Compound  Space group  Case  Method  Remark  Result
ZnGa₂GeN₄  #121  Al substituting for Ge  ML-r²SCAN with HSE06 band edges  further charges may be stable  acceptor ionization energy (0/-1) 0.35 eV
BaₓSr₁₋ₓHfO₃ (x = 0.5)/SrSnO₃, (001) orientation, at the in-plane lattice constant of PbZr₀.₂₅Hf₀.₇₅O₃  -  -  an ML model of a dielectric-dependent hybrid + spin-orbit coupling  this method failed a lab check  ΔEv (Ba₀.₅Sr₀.₅HfO₃ relative to SrSnO₃) 0.13 eV
glassy Si₀.₆₈Sr₀.₂₃B₀.₀₉O₁.₇₂₅  -  -  ML-r²SCAN+rVV10  a learned potential made the glass  density 2.84 g/cc
ZrIr₂ in contact with CdS (101̄0)  -  -  ML-r²SCAN with HSE06 band edges  this method failed a lab check  n-type barrier height 0.05 eV
scandium ruthenium germanide (ScRu₆Ge₆)  #119  -  ML-r2SCAN  -  ωp 2.19 eV
ZrTbAu  Pnma  -  ML-r2SCAN  -  ωp 2.03 eV
BiCuTe  P3m1  -  ML-HSE06  -  predicted electronic band gap 0.00 eV
glassy Ga₀.₄₆In₀.₃₂Zn₀.₂₂O₁.₃₉  -  -  ML-r2SCAN  a learned potential made the glass  DC dielectric constant 13.4
lithium neodymium antimonide (Li₃NdSb₂)  #164  -  ML-r2SCAN  -  rigidity modulus 35.4 GPa
Ti2PtS2  R-3m  (0001) surface  ML-r2SCAN  -  surface energy γ 0.17 J/m2
lutetium nickel hafnium chloride (LuNi₃Hf₃Cl₂₁)  #90  -  ML-PBE0  without LO-TO splitting  highest phonon wavenumber at q = 0 (without LO–TO splitting) 360 cm⁻¹
glassy Ga₀.₇₁In₀.₁₉Zn₀.₁O₁.₄₅  -  -  ML-r²SCAN+rVV10  a learned potential made the glass  density 5.61 g/cc